Machine-learning estimates for materials that may not exist (not simulated directly):

According to ML-r²SCAN, amorphous Si85Y9Ti6 oxynitride with 31% N (remark: a learned potential made the glass) has a formation energy per atom (ΔEf) of -2.34 eV/atom. According to ML-r2SCAN+U, CrVO2RhF (I4/m) has a bulk modulus of 128 GPa. According to ML-r2SCAN+rVV10, P63/mmc Hf(0001) on C2/c GdNbO4(110) (remark: this method failed a lab check) has a separation work of 1.84 J/m². According to ML-r²SCAN, a dilute Ba solute in Pd (Fm-3m) has an enthalpy of solution from the pure element of 0.56 eV. At the ML-r²SCAN level, the (201) face of monoclinic PdGeTeS₂ (C2/m) shows an IP of 5.79 eV. According to ML-r2SCAN+rVV10, amorphous arsenic-tellurium-sulfur (3 at.% As, 93 at.% Te and 4 at.% S) (remark: a learned potential made the glass) has a Young's modulus of elasticity of 18.8 GPa. According to ML-r²SCAN, amorphous Ge14Al13Se53S20 (remark: a learned potential made the glass) has a low-frequency dielectric constant of 8.1. At the ML-HSE level, BaWO4 (I41/a) shows a high-frequency dielectric constant of 3.12. According to ML-HSE, aluminum incorporated on the copper sublattice (Al_Cu) in monoclinic Cu₃Mo₂O₉ (P2₁/m) (remark: further charges may be stable) has an E(0/-) - E_VBM of 3.21 eV. At the ML-r2SCAN with HSE06 band edges level, Mo3Ga on ZnSe(110) (remark: this method failed a lab check) shows an electron Schottky barrier of 0.88 eV. At the ML-r²SCAN level, the (11-22) face of hexagonal Sr₅MgIn₃ (P6₃/mcm) shows an E_vac − EF of 2.86 eV. At the ML-r²SCAN level, the (210) face of cubic NiGe₅₃ (F-43m) shows a specific surface energy of 1.12 J/m². At the ML-r2SCAN+rVV10 with HSE06 band edges level, the cubic LaZn(110)/ferroelectric orthorhombic ZrO₂(110) interface, coincidence cell 2 (remark: this method failed a lab check) shows an electron Schottky barrier of 0.96 eV. At the ML-r²SCAN level, ZrAl3 on InGaAs2(001) shows an interface energy E_int of 0.73 J/m². At the ML-HSE06+D3 level, ZnFeAg4Ge2S8 (C2/c) shows an estimated energy gap of 2.11 eV. At the ML-r²SCAN level, a neutral vacancy on the titanium sublattice (V_Ti) in triclinic dititanium oxide (Ti₂O) (P-1) (Ti-rich) shows a formation enthalpy of 2.21 eV. At the ML-r²SCAN level, monoclinic Sr₂Y₂O₅ (P2₁/m) shows a hole mass of 2.29 m₀. At the ML model of a dielectric-dependent hybrid with spin–orbit coupling level, a BiSc₀.₅Al₀.₅O₃/Ag₀.₅K₀.₅TaO₃ heterostructure (substrate: SrSn₀.₇₅Ti₀.₂₅O₃(001)) (remark: this method failed a lab check) shows a valence-band edge of BiAl₀.₅Sc₀.₅O₃ above that of K₀.₅Ag₀.₅TaO₃ of 0.33 eV. According to ML-r2SCAN+rVV10, amorphous B59H41 at 1.506 g/cm³ (remark: a learned potential made the glass) has a Young's modulus of elasticity of 82 GPa. According to ML-r²SCAN, orthorhombic MoRu₆Ga₅ (Cmmm) has a heat of formation of -0.36 eV/atom. According to an ML model of a dielectric-dependent hybrid with spin–orbit coupling, KNbO3/Ba0.5Sr0.5TiO3 on Ba0.5Pb0.5TiO3(001) (remark: this method failed a lab check) has a valence-band edge of KNbO₃ above that of Ba₀.₅Sr₀.₅TiO₃ of -0.22 eV. At the ML-r2SCAN+rVV10 level, the Re(10-10)–1L SnS interface shows an unrelaxed work of adhesion of 3.11 J/m². At the ML-r2SCAN with hybrid band edges level, amorphous Tb0.6Ga0.4O1.5 on Si (remark: a learned potential made the glass; this method failed a lab check; 4f levels left out) shows a ΔEc (barrier for electrons) of 1.03 eV. At the ML model of the study of adsorption in HSE06+D4 (starting from r2SCAN's structures) level, the (20-3) face of monoclinic BaSc₂S₄ (P2/m) shows an adsorption energy E_ads of OH calculated using HSE06 with the D4 dispersion correction of 0.64 eV.